# ML estimates for possibly hypothetical materials (not simulated directly)

| Crystal | Symmetry | Method | Result |
|---|---|---|---|
| rhombohedral Al₆O₁₈RhSr₆Y | R3̄ | ML-r2SCAN | vibrational free energy (50 K) 70.4 meV/atom |
| triclinic In₄Sn₃O₁₂(001) on top of hexagonal AgCoO₂(101̄4) | - | ML-r2SCAN+rVV10 | shortest distance across 1.94 Å |